Estimated by a model fitted to DFT

At the estimated r2SCAN+rVV10 level, FeNi$_3$(100) on top of NbC(100) shows a work of separation of 3.45 J/m². At the estimated r2SCAN+rVV10 level, ZrSiSe(001) on top of Pd$_{16}$S$_7$(110) shows a work of separation of 1.2 J/m².